# Values estimated by a neural network (not calculations)

At the ML-r2SCAN shifted to the HSE06 gap level, CaB2Se4 [Cc, no. 9] shows a theoretical maximum power conversion efficiency of a 0.5 μm thick solar cell from direct absorption of 1.9 %.

At the ML-r2SCAN+rVV10 shifted to the HSE06 gap level, CsAuNpTe3 [Cmcm] shows a theoretical maximum power conversion efficiency of a 0.5 μm thick solar cell from direct absorption of 23.7 %.